Properties predicted by machine learning for materials that may not exist.

NiPtZn6 [P4/mmm]
functional: ML-r2SCAN meta-GGA
reflectance (633 nm): 59.4 %

DyZr3N2 [Imm2]
functional: ML-r2SCAN meta-GGA
reflectance (633 nm): 47.5 %